# Learned estimates of DFT results

ML-r2SCAN+rVV10 run on RuO2(110)–single-layer MoSe2 interface finished: unrelaxed work of separation W_sep = 0.42 J/m^2
ML-r2SCAN+rVV10 run on Pt(110)–single-layer WSe2 interface finished: unrelaxed work of separation W_sep = 1.38 J/m^2
ML-r2SCAN+rVV10 run on In(001)–single-layer WS2 interface finished: unrelaxed work of separation W_sep = 0.38 J/m^2
ML-r2SCAN+rVV10 run on Au(110)–single-layer HfSe2 interface finished: unrelaxed work of separation W_sep = 0.74 J/m^2
ML-r2SCAN+rVV10 run on monolayer GaS on Al(111) finished: unrelaxed work of separation W_sep = 0.30 J/m^2
ML-r2SCAN+rVV10 run on Hf(0001)–single-layer MoSi2N4 interface finished: unrelaxed work of separation W_sep = 0.38 J/m^2
ML-r2SCAN+rVV10 run on VS2–single-layer PtTe2 interface finished: unrelaxed work of separation W_sep = 0.34 J/m^2
ML-r2SCAN+rVV10 run on Ti(10-11)–single-layer MoSSe (S side down) interface finished: unrelaxed work of separation W_sep = 4.20 J/m^2
ML-r2SCAN+rVV10 run on TiC(100)–single-layer PtSe2 interface finished: unrelaxed work of separation W_sep = 0.65 J/m^2
ML-r2SCAN+rVV10 run on TiN(100)–single-layer HfSe2 interface finished: unrelaxed work of separation W_sep = 0.90 J/m^2
ML-r2SCAN+rVV10 run on 1T-TaS2–single-layer phosphorene interface finished: unrelaxed work of separation W_sep = 0.31 J/m^2
ML-r2SCAN+rVV10 run on monolayer SnSe2 on MoSi2(110) finished: unrelaxed work of separation W_sep = 2.28 J/m^2
ML-r2SCAN+rVV10 run on Mo(100)–single-layer h-BN interface finished: unrelaxed work of separation W_sep = 1.50 J/m^2
ML-r2SCAN+rVV10 run on monolayer arsenene on IrO2(110) finished: unrelaxed work of separation W_sep = 2.10 J/m^2
ML-r2SCAN+rVV10 run on CoSi2(111)–single-layer GaTe interface finished: unrelaxed work of separation W_sep = 0.33 J/m^2
ML-r2SCAN+rVV10 run on monolayer α-In2Se3 (tetrahedral In down) on Ru(10-11) finished: unrelaxed work of separation W_sep = 4.20 J/m^2
ML-r2SCAN+rVV10 run on VS2–single-layer GaS interface finished: unrelaxed work of separation W_sep = 0.26 J/m^2
ML-r2SCAN+rVV10 run on monolayer Bi2Te3 on Cd(0001) finished: unrelaxed work of separation W_sep = 0.47 J/m^2
ML-r2SCAN+rVV10 run on monolayer ZrSe3 on PdTe2 finished: unrelaxed work of separation W_sep = 0.32 J/m^2
ML-r2SCAN+rVV10 run on NbC(100)–single-layer SnO interface finished: unrelaxed work of separation W_sep = 0.66 J/m^2
ML-r2SCAN+rVV10 run on NbN(100)–single-layer WSi2N4 interface finished: unrelaxed work of separation W_sep = 0.57 J/m^2
ML-r2SCAN+rVV10 run on monolayer BiOI on RhTe2 finished: unrelaxed work of separation W_sep = 0.24 J/m^2
ML-r2SCAN+rVV10 run on As(0001)–single-layer Sb2Te3 interface finished: unrelaxed work of separation W_sep = 0.29 J/m^2
ML-r2SCAN+rVV10 run on Hf(0001)–single-layer WSe2 interface finished: unrelaxed work of separation W_sep = 1.67 J/m^2